Cs2Au2SnS4 (Fddd, #70) by ML-DFT-r2SCAN => electronic permittivity by r2SCAN 4.59